ML-r2SCAN meta-GGA gives Hf2PdC3 [P-3m1] an imaginary part of the interband dielectric function at 1.5 eV of 21.7.
ML-r2SCAN meta-GGA gives Ga12Mg4Rh [P-42m] a Debye temperature (ΘD) of 233 K.